Surrogate-model predictions

According to estimated HSE06 hybrid DFT, the P-P pair (P<sub>Ga</sub>–P<sub>N</sub>) in α-gallium(III) nitride has a binding energy (positive if they attract) (Fermi level at mid-gap) of 0.46 eV.
At the ML-estimated HSE06 hybrid DFT level, the As-Ta pair (As<sub>Si</sub>–Ta<sub>Si</sub>) in zinc blende Si<sub>0.5</sub>Ge<sub>0.5</sub> (chemically ordered alloy) shows a binding energy (positive if they attract) (Fermi level at the conduction band's bottom) of 0.37 eV.
At the ML-HSE06 hybrid DFT level, the Sn-Sr pair (Sn<sub>La</sub>–Sr<sub>La</sub>) in hexagonal lanthana in P-3m1 shows a binding energy (positive if they attract) (Sn_La(-3) + Sr_La(-1) → Sn_La–Sr_La(-4)) of -0.23 eV.
At the estimated HSE06 hybrid DFT level, the Cu-F pair (Cu<sub>In</sub>–F<sub>O</sub>) in c-indium(III) oxide shows a binding energy (positive if they attract) (Cu_In(0) + F_O(+1) → Cu_In–F_O(+1)) of 0.41 eV.
According to ML-HSE06 hybrid DFT, the Si-H pair (Si<sub>O</sub>–H<sub>i</sub>) in beta-gallium(III) oxide in C2/m has a binding energy (positive if they attract) (between neutral defects) of 1.49 eV.
At the ML-predicted HSE06 hybrid DFT level, the Hf-vacancy pair (Hf<sub>B</sub>–Va<sub>N</sub>) in cubic boron nitride shows a binding energy (positive if they attract) (between neutral defects) of 5.65 eV.
At the estimated HSE06 hybrid DFT level, the La-Te pair (La<sub>Zr</sub>–Te<sub>O</sub>) in m-zirconium dioxide shows a binding energy (positive if they attract) (La_Zr(0) + Te_O(+6) → La_Zr–Te_O(+6)) of 1.03 eV.
At the ML-HSE06 hybrid DFT level, the Cd-vacancy pair (Cd<sub>Y</sub>–Va<sub>O</sub>) in bixbyite yttria shows a binding energy (positive if they attract) (Cd_Y(-1) + v_O(+2) → Cd_Y–v_O(+1)) of 1.41 eV.
According to ML-HSE06 hybrid DFT, Te on C's site next to interstitial C in 4H-SiC in P63mc has a binding energy (positive if they attract) (Te_C(+2) + C_i(0) → Te_C–C_i(+2)) of 0.15 eV.
According to ML-HSE06 hybrid DFT, interstitial Co next to interstitial H in MgO in Fm-3m has a binding energy (positive if they attract) (Co_i(+1) + H_i(-1) → Co_i–H_i(0)) of 1.17 eV.
According to surrogate HSE06 hybrid DFT, the Ge-Mg pair (Ge<sub>Ca</sub>–Mg<sub>Ca</sub>) in cubic calcium fluoride has a binding energy (positive if they attract) (Ge_Ca(-2) + Mg_Ca(-1) → Ge_Ca–Mg_Ca(-3)) of 0.24 eV.
According to ML-HSE06 hybrid DFT, the O-N pair (O<sub>N</sub>–N<sub>i</sub>) in β-silicon nitride has a binding energy (positive if they attract) (O_N(+1) + N_i(+1) → O_N–N_i(+2)) of -1.12 eV.
According to ML-estimated HSE06 hybrid DFT, the Ba-Zr pair (Ba<sub>Al</sub>–Zr<sub>Al</sub>) in wurtzite aluminum nitride has a binding energy (positive if they attract) (Ba_Al(+1) + Zr_Al(+1) → Ba_Al–Zr_Al(+2)) of 0 eV.
According to estimated HSE06 hybrid DFT, the Y-Zr pair (Y<sub>Zn</sub>–Zr<sub>Zn</sub>) in wurtzite zinc(II) oxide in P6<sub>3</sub>mc has a binding energy (positive if they attract) (Y_Zn(+1) + Zr_Zn(+2) + e⁻ → Y_Zn–Zr_Zn(+2)) of -0.53 eV.
At the surrogate HSE06 hybrid DFT level, the In-H pair (In<sub>Hf</sub>–H<sub>i</sub>) in ferroelectric orthorhombic hafnia shows a binding energy (positive if they attract) (In_Hf(-1) + H_i(+1) → In_Hf–H_i(0)) of 0.4 eV.
According to ML-estimated HSE06 hybrid DFT, the Ca-Co pair (Ca<sub>Be</sub>–Co<sub>i</sub>) in bromellite (beryllia) has a binding energy (positive if they attract) (Ca_Be(0) + Co_i(-3) → Ca_Be–Co_i(-3)) of 1.31 eV.
At the ML-estimated HSE06 hybrid DFT level, Sn on Ge's site next to interstitial F in diamond-cubic Ge in Fd-3m shows a binding energy (positive if they attract) (Sn_Ge(0) + F_i(+1) → Sn_Ge–F_i(+1)) of -0.02 eV.
At the ML-estimated HSE06 hybrid DFT level, the Be-Si pair (Be<sub>W</sub>–Si<sub>W</sub>) in tungstenite (tungsten disulphide) in P6<sub>3</sub>/mmc shows a binding energy (positive if they attract) (Fermi level at mid-gap) of 0.11 eV.
At the ML-HSE06 hybrid DFT level, C on O's site next to Sr on Al's site in alpha-Al2O3 in R-3c shows a binding energy (positive if they attract) (between neutral defects) of 3.24 eV.
At the ML-predicted HSE06 hybrid DFT level, the Ag-Li pair (Ag<sub>Zn</sub>–Li<sub>Zn</sub>) in cubic zinc sulphide shows a binding energy (positive if they attract) (Ag_Zn(0) + Li_Zn(-1) → Ag_Zn–Li_Zn(-1)) of 0.19 eV.
At the ML-predicted HSE06 hybrid DFT level, the La-vacancy pair (La<sub>Cu</sub>–Va<sub>O</sub>) in copper(I) oxide in Pn-3m shows a binding energy (positive if they attract) (La_Cu(+2) + v_O(0) → La_Cu–v_O(+2)) of 0.48 eV.
At the ML-HSE06 hybrid DFT level, the Hf-Mg pair (Hf<sub>In</sub>–Mg<sub>In</sub>) in zinc blende indium(III) phosphide in F-43m shows a binding energy (positive if they attract) (between neutral defects) of 1.64 eV.
According to ML-HSE06 hybrid DFT, the Cl-H pair (Cl<sub>i</sub>–H<sub>i</sub>) in cassiterite (stannic oxide) has a binding energy (positive if they attract) (Cl_i(+1) + H_i(+1) → Cl_i–H_i(+2)) of -0.04 eV.
According to estimated HSE06 hybrid DFT, a defect pair of a vacant As site and a vanadium interstitial defect in zinc blende gallium(III) arsenide in F-43m has a binding energy (positive if they attract) (v_As(+1) + vanadium_i(+1) → v_As–vanadium_i(+2)) of 1.01 eV.